{"compound": "C7Tl3KN2O6", "space_group": "C2/c", "method": "ML-r2SCAN+rVV10", "hole effective mass mp* [m_e]": 4.1}
{"compound": "Hf2W2Pt", "space_group": "I4/mmm", "method": "ML-r²SCAN", "ΔEf [eV/atom]": -0.48}
{"compound": "Si4Ge3Mo2C4N8", "space_group": "P-31m", "method": "ML-r²SCAN", "ΔEf [eV/atom]": -0.53}
{"compound": "glassy Ge30Se64Sn6", "method": "ML-r2SCAN+rVV10", "remark": "a learned potential made the glass", "E_form [eV/atom]": -0.21}
{"compound": "Nb5Sn2B5Rh3", "space_group": "Pnma", "system": "(012) facet", "method": "ML-r²SCAN", "E_vac − EF [eV]": 4.36}
{"compound": "Cu5Ge3", "space_group": "C2/c", "method": "ML-PBEsol", "ρ(300 K) [uOhm cm]": 14.9}
{"compound": "La6Sn3Si2", "space_group": "I4/mmm", "system": "neutral vacancy on the Si sublattice (VSi), Si-rich", "method": "ML-r²SCAN", "formation energy E_f [eV]": 1.60}
{"compound": "Zr2NiP2", "space_group": "P63/mmc", "system": "(0001) surface", "method": "ML-r²SCAN", "specific surface energy [J/m2]": 2.21}
{"compound": "Na2CuSeBr2", "space_group": "Imm2", "method": "ML-r²SCAN", "estimated energy gap [eV]": 0.00}
{"compound": "NiPdSi", "space_group": "P4/nmm", "method": "ML-r²SCAN", "plasma energy ħω_p [eV]": 3.54}
{"compound": "Cu2Pd4Pt3", "space_group": "Im-3m", "method": "ML-r²SCAN", "plasma energy ħω_p [eV]": 5.71}
{"compound": "NbMoF6", "space_group": "P-1", "method": "ML-r2SCAN+U and HSE06", "ion-clamped dielectric constant": 2.58}
{"compound": "single-layer BiOCl on a Bi(01-12) electrode", "method": "ML-r2SCAN+rVV10", "unrelaxed separation energy per unit area [J/m2]": 0.24}
{"compound": "cubic Ge(110)/SnSe(100) [Pnma] interface, fit 2", "method": "ML-r2SCAN+rVV10 with HSE06 band edges", "valence band discontinuity ΔEv (positive if higher in Ge) [eV]": 0.60}
{"compound": "glassy S27Sb12Se6Te55", "method": "ML-r2SCAN with HSE06's shift", "remark": "a learned potential made the glass; this method failed a lab check", "estimated Tauc gap [eV]": 0.66}
{"compound": "Ba2Zn2PtAu", "space_group": "R-3m", "system": "Zn migration by the vacancy mechanism, path: the easiest", "method": "ML-r2SCAN on a learned potential's paths", "Em [eV]": 1.01}
{"compound": "KAsO4", "space_group": "P21/c", "method": "ML-r²SCAN", "bulk modulus B [GPa]": 23.7}
{"compound": "junction between AlSb and Mg0.5625Zn0.4375Te grown on CdTe(110)", "method": "ML-HSE06 with spin–orbit coupling", "remark": "this method failed a lab check", "conduction band discontinuity ΔEc (positive if higher in Zn0.4375Mg0.5625Te) [eV]": 0.14}
{"compound": "Al5BiSe4", "space_group": "C2/m", "method": "ML-r2SCAN+rVV10", "ΔEf [eV/atom]": -0.59}
{"compound": "Ta3Mn4Zr", "space_group": "P4/mmm", "method": "ML-r²SCAN", "ΔEf [eV/atom]": 0.00}
{"compound": "TiS3", "space_group": "P21/m", "system": "F incorporated on the S sublattice (FS)", "method": "ML-r2SCAN+rVV10 with HSE06 band edges", "remark": "further charges may be stable", "(+/0) level relative to the valence band maximum [eV]": 0.99}
{"compound": "Ru2CrAs", "space_group": "Fm-3m", "system": "(100) facet", "method": "ML-r²SCAN", "specific surface energy [J/m2]": 1.89}
{"compound": "β-Ba2TiO4(001)/half-Heusler LiZnP(110) interface, fit 2", "method": "ML-r2SCAN+rVV10 with HSE06 band edges", "valence band discontinuity ΔEv (positive if higher in Ba2TiO4) [eV]": -2.85}
{"compound": "glassy Sr0.85Ca0.15O", "method": "ML-r2SCAN+rVV10", "remark": "a learned potential made the glass", "mass density ρm [g/cm^3]": 4.18}